Compound; Space group; Case; Theory; Remark; Transition level above valence band (0/-1) [eV]
CaAgSb; Pnma; iron atom occupying a calcium lattice site; ML-r2SCAN with HSE06 band edges; further charges may be stable; 0.2